Compound & Symmetry & Theory & Result \\
\hline
Rb2SiS & Imm2 & ML-r²SCAN & elastic modulus 18.4 GPa \\
La2RhGa2 & C2/m & ML-r²SCAN & ε2^inter(0.75 eV) 49.5 \\
SrScZn2Ge2 & P63/mmc & ML-r²SCAN & wavelength of the reflectance dip 420 nm \\
Ge15H11ClO4 & P21 & ML-r2SCAN + SOC & r²SCAN bandgap including SOC 1.75 eV \\